At the ML-HSE06+D3 level, ZnC3H9As2O6Hf·H2O [P-1] shows an estimated band gap of 6.03 eV. According to ML-r2SCAN+rVV10 with HSE06 band edges, a substitutional Sb impurity at the Bi site in silver bismuth indium selenide (AgBi2InSe5) [Cmc21] (remark: further charges may be stable) has a transition level above valence band (+1/0) of 0.20 eV. According to ML-r2SCAN+rVV10, bilayer VNi2Te2 (remark: this method failed a lab check) has a work of separation of 0.381 J/m². At the ML-r2SCAN+rVV10 level, In3As2P [Imm2] shows a hole mass of 0.41 m_e.